Properties predicted by machine learning for possibly hypothetical materials (not calculations):

With ML-r²SCAN, we obtain for CsNdIr₄Si₄ in P4/nmm, tetragonal a G of 50 GPa.